Surrogate-model predictions

Calculations on Re on Hf's site next to Ta on Hf's site in monoclinic HfO2 (P21/c) with ML-predicted hybrid DFT (HSE06) yield a binding energy (positive if they attract) (Re_Hf(-2) + Ta_Hf(0) → Re_Hf–Ta_Hf(-2)) of 0.38 eV.

Calculations on Ag on Ga's site next to Hf on Ga's site in zinc-blende GaAs (F-43m) with ML-predicted hybrid DFT (HSE06) yield a binding energy (positive if they attract) (Fermi level at the valence band's top) of 0.15 eV.